Surrogate-model predictions

ML-HSE06 gives a complex of B at a Si site and substitutional Pd on the C sublattice in 4H-SiC (remark: shallow levels aren't counted) a transition level below conduction band (+2/+1) of 2.89 eV.
ML-HSE06 predicts that the C_O-Cr_i complex in monoclinic HfO2 (P21/c) (remark: shallow levels aren't counted) has a transition level for +1/0 relative to the VBM of 2.95 eV.
estimated HSE06 gives the complex formed by Mo at the Ge position and a vanadium interstitial in α-quartz GeO2 (P3_121, #152) a binding energy E_b (Mo_Ge[0] + vanadium_i[0] → (Mo_Ge-vanadium_i)[0], energy released on pairing) of 1.1 eV.
ML-estimated HSE06 gives a Li_i interstitial beside a Be_i interstitial in B1 MgO a complex binding energy for total charge +3 of -0.69 eV.